Surrogate-model predictions for known or invented materials (not calculations).

With ML-r2SCAN with spin–orbit coupling, we obtain for NaTlHg2Se4 (space group I222, no. 23) a spin-splitting parameter α of the conduction band of 0.1446 eV Å.

With ML-r2SCAN with spin–orbit coupling, we obtain for bismuth thioiodide (space group P-3m1, no. 164) a spin-splitting parameter α of the conduction band of 0.0000 eV Å.